Estimated by a model fitted to DFT

surrogate HSE06 predicts that Ca on Al's site next to Na on Al's site in α-Al2O3 (remark: shallow levels aren't counted) has a position of the +1/0 level above the VBM of 0.65 eV.